Values estimated by a neural network for known or invented materials:

Calculations on MgZrN2 (I41/amd) (at 300 K) with ML-r2SCAN yield a frequency below which heat is carried (90%) of 300 cm-1.

With ML-r2SCAN, we obtain for Mn5Sn2O12 (#155) a Young's modulus of 169 GPa.

Calculations on Ca2Nb4Al6Ge3Pt5 (C2/m) with ML-r2SCAN yield a mean interband ε2 from 800 to 2500 nm of 26.9.

Calculations on Ca3InRhW3O15 (#9) with ML-r2SCAN+SOC yield a valence spin splitting coefficient α of 0.0916 eV Å.

Calculations on RhCuIn4 (#140) with ML-r2SCAN yield an interband ε2 (0.5 eV) of 114.

With ML-r2SCAN, we obtain for ScZrMnAl3 (#164) a lead of parallel spins over the best other order of -70 meV per magnetic atom.

With ML-r2SCAN shifted to the HSE06 gap, we obtain for CaPd(AsO4)2 (#147) a refractive index at 589 nm (across c) of 2.24.

Calculations on TiSi2SbTeAsS (Pnma) with ML-r2SCAN yield a volume of 24.1 Å³/atom.

With ML-r2SCAN+SOC, we obtain for Fr4Cs2Zn2Br5F5 (#150) a valence spin splitting coefficient α of 0.0860 eV Å.

Calculations on Sc3TiIr4 (#166) with ML-r2SCAN yield an elastic constant (C13) of 141 GPa.

With ML-r2SCAN+U shifted to the HSE06 gap, we obtain for GaAl2O6 (#12) an efficiency of an ideal solar cell 0.5 μm thick by direct absorption of 0.2 %.

Calculations on Al6GaPd4Rh8 (#8) with ML-r2SCAN yield a reflectance (550 nm) of 57.2 %.

Calculations on LaRhIn (#12) with ML-r2SCAN yield a lowest plasma frequency of 2.35 eV.

With ML-r2SCAN+rVV10 shifted to the HSE06 gap, we obtain for HgH9C6BrF2 (#9) a birefringence at long wavelengths of 0.144.

Calculations on neutral V_O in CrNbO4 (#109) with ML-r2SCAN yield a change of the net moment by a vacancy of 0.034 μB.

With ML-r2SCAN+U, we obtain for Ca9Hf4Pt2O21 (#163) a birefringence at 589 nm of 0.053.

Calculations on ScZr2Zn9 (#166) with ML-r2SCAN yield a daylight through a 10 nm film of 30.2 %.

Calculations on SrLa2ZnO5 (I4/mcm) with ML-r2SCAN shifted to the HSE06 gap yield a refractive index at 589 nm of 2.05.

With ML-r2SCAN+rVV10, we obtain for Al(111) on BeO(10−10) (wurtzite structure) (remark: this method failed a lab check) a contact angle of 125 degrees.

Calculations on Y6Pb2ON (#216) with ML-r2SCAN yield a reflectance (550 nm) of 37.5 %.

With ML-r2SCAN, we obtain for NaSm3Ti2Sb2O14 (#13) a hydrostatic bulk modulus of 157 GPa.

Calculations on Lu3Ta2Fe17Cu8O6 (#26) with ML-r2SCAN+U yield a magnetisation of 1.068 T.

With ML-r2SCAN+rVV10, we obtain for P63/mmc Mg(0001) on P6/mmm TaB2(10-11) a contact potential of -0.64 eV.

Calculations on Ca3PuBr8 (R-3m) with ML-r2SCAN+rVV10 yield a distance to the next valence band of its spin of 0.020 eV.